Estimated by a model fitted to DFT

Task: estimate the surrogate r2SCAN+rVV10 result for an Im3̄m Fe (110)/Cmce KO (111) junction (remark: this method failed a lab check: work of separation).
Answer: separation work 0.5 J/m2

Task: estimate the surrogate r2SCAN+rVV10 result for Fm-3m Li2S(111) on P63/mmc MoTe2(0001).
Answer: separation work 0.3 J/m2